Throughout this document, values are a machine-learned model's estimates of what the named functional would produce, not calculations or measurements. Some random noise has been added.

Our ML-r2SCAN estimate of the dopant segregation energy (best interface site relative to the semiconductor interior, negative if the interface is preferred) for an extra Fe atom between lattice sites at the interface between RhSi and Si(110) (remark: an idealized interface) is -1.8 eV.
Note on a substitutional Zn atom at the plane of contact between Sr (fcc) and Si(111) (remark: an idealized interface): energy of segregation (dopant at the optimal interface site minus dopant in the semiconductor) with ML-r2SCAN is -1.63 eV.
Going by ML-r2SCAN, the segregation energy (best interface site versus semiconductor bulk, negative values favour pile-up) for an interface between Ti5Si3 and Ge(110) containing one Au atom in an interstitial position (remark: an idealized interface) should be -3.43 eV.
The ML-r2SCAN result for the segregation energy (negative when the best interface site is more stable than a site inside the semiconductor) of one B atom in an interstitial position at the YSi/Ge(110) interface (remark: an idealized interface) is -1.82 eV.
In the ML-r2SCAN description of substitutional Be on the Si site placed at the WGe2-on-Si(111) interface (remark: an idealized interface), the energy of segregation (dopant at the optimal interface site minus dopant in the semiconductor) is -1.8 eV.
We report the ML-r2SCAN dopant segregation energy for Be occupying one Si site where Zr5Ge3 meets Si(001) (remark: an idealized interface) as about -2.1 eV.
For a single Be atom replacing Si at the Na/Si(001) interface (remark: an idealized interface), the segregation energy (minimum dopant energy over interface sites minus its energy within the semiconductor) expected from ML-r2SCAN is -1.30 eV.
Method: ML-r2SCAN; property: segregation energy (final minus initial energy as the dopant leaves the semiconductor interior for the best interface site); structure: interstitial Ta at the plane of contact between Nb and Si(001) (remark: an idealized interface); value: -2.18 eV.
The ML-r2SCAN prediction for the segregation energy (best interface site versus semiconductor bulk, negative values favour pile-up) of Er5Si3 on SiGe(001) with the Sb-on-Si substitution at the interface (remark: an idealized interface) is -2.30 eV.
The segregation energy (negative when the best interface site is more stable than a site inside the semiconductor) that ML-r2SCAN assigns to a single Sc interstitial at the Si(111) face beneath a layer of TaRu (remark: an idealized interface) is about -2.83 eV.
For a system consisting of one Cl atom in an interstitial position at the ScGa3/Si(110) interface (remark: an idealized interface), the ML-r2SCAN dopant segregation energy (positive if the dopant prefers the semiconductor interior to every interface site) is -2.3 eV.
The best-site segregation energy obtained with ML-r2SCAN for an interstitial Cu atom at the buried interface of Ni5Ga3-covered Si(111) (remark: an idealized interface) is -1.52 eV.
Within ML-r2SCAN, the segregation energy (energy change on moving the dopant from inside the semiconductor to its most stable interface site) for substitutional As on the Si site at the amorphous Ta0.7Ga0.3O2.2/Si(001) interface (remark: an idealized interface; a learned potential made the glass) comes to -0.6 eV.
The short answer is that the ML-r2SCAN dopant segregation energy for one S atom in place of a host Si atom at the boundary between Si(111) and a film of ZrMo2 (remark: an idealized interface) is about -2.3 eV.
The segregation energy (negative when the best interface site is more stable than a site inside the semiconductor) that ML-r2SCAN assigns to the Cr_i defect at the junction of WGe2 and Si(001) (remark: an idealized interface) is about -2.12 eV.
The ML-r2SCAN result for the segregation energy (negative when the best interface site is more stable than a site inside the semiconductor) of an extra Mn atom between lattice sites at the Si(001) face beneath a layer of Lu (remark: an idealized interface) is -2.6 eV.
Estimated interfacial segregation energy for substitutional Se at the buried interface of Pd-covered Si(111) (remark: an idealized interface) (ML-r2SCAN): about -2.4 eV.
